Within ML-r2SCAN+rVV10, Ca2In3Bi3 (space group Pmmm) is found to have a calculated density of 7.8 g/cm³. TlBF4 (space group P21/c) was studied in ML-DFT-r2SCAN, where its incompressibility K equals 19 GPa. Within ML-DFT-r2SCAN, Gd2MgCoRu2O11 (space group P-1) is found to have a C12 of 104 GPa. Within ML-r2SCAN+rVV10, KTaI6 (space group R-3) is found to have an atomization energy per atom of 3.0 eV atom⁻¹. Hf2O(AsO4)2 (space group C2/m) (at T = 300 K) was studied in ML-DFT-r2SCAN, where its cutoff frequency for 50% of the phonon heat transport equals 53 cm-1. cubic NbC(100)/cubic ZnAl2O4(100) was studied in ML-r2SCAN+rVV10 with HSE06 band edges (remark: this method failed a lab check), where its hole injection barrier equals 3.9 eV. Within ML-DFT-r2SCAN, SrCaGe3Rh2S8 (space group P21/m) is found to have a C12 of 35 GPa. Interstitial H in MgGeP2 (space group I-42d) (in the growth that favours it most) was studied in ML-r2SCAN with HSE06 band edges (remark: further charges may be stable), where its defect formation energy at the valence band maximum (q = -1) equals 3.4 eV. Within ML-DFT-r2SCAN, La10Si3Ir3Rh4 (space group P4mm) is found to have an imaginary part of the interband dielectric function at 0.5 eV of 50. Within ML-r2SCAN with spin–orbit coupling, Ca(OSeN)F (space group Pnma) is found to have a spin-orbit-induced spin splitting in the conduction band of 0 meV. Within ML-r2SCAN+rVV10, PrZn (space group Fm-3m) is found to have a ⟨ωph⟩ of 93 cm-1. GeNa6O4 (space group Pnna) was studied in ML-DFT-r2SCAN, where its predicted dE_g/d ln V equals -2.7 eV.